Rough figures, taken from calculations and perturbed at random

baddeleyite-type hafnium oxide, complex formed by a Hf monovacancy and Sn substituting for Hf | approximate DFT-HSE06 (remark: Sn_Hf–v_Hf(-4) may not be converged; Sn_Hf–v_Hf can rearrange into a lower defect; v_Hf(-4) may not be converged) | binding energy (positive if they attract) (Sn_Hf(0) + v_Hf(-4) → Sn_Hf–v_Hf(-4)) -0.06 eV